At the ML-HSE06 on a learned potential's paths level, vacancy-mediated S self-diffusion in C14H11BrO2S (space group P2_1) (ion charge: 2, path: the easiest) shows a diffusion energy barrier of 1.24 eV.
According to ML-r2SCAN, AgBiP2Se6 (space group R3) has a r2SCAN-BTE orientationally averaged lattice thermal conductivity at 300 K in the isotopically pure limit of 0.60 W/(m K).
At the ML-r2SCAN+rVV10 with HSE06 band edges level, Be(0001) on Ga2O3(100) (β-gallia structure) shows an n-type Schottky barrier height of 0.46 eV.
At the ML-r2SCAN level, Zr2Fe5AlB2 (space group P4/mbm) shows a modulus of rigidity of 82 GPa.
According to ML-r2SCAN, Sr and Ti on each other's sites in Sr3Ti2O7 (space group Cmc21) (charge: 0) has a close anti-site pair energy of 4.27 eV.
According to ML-r2SCAN, Au6Ga3Zn4Mn (space group P-3m1) has a heat of formation of -0.18 eV per atom.
At the ML-r2SCAN level, amorphous silicon tantalum oxide (Si0.81Ta0.19O2.095) (remark: a learned potential made the glass) shows a predicted band gap Eg including band-tail states of 4.36 eV.
According to ML-r2SCAN and r2SCAN+rVV10, SnCuV2Tl3Br12 (space group Pmc2_1) has a total (electronic + ionic) dielectric constant of 17.4.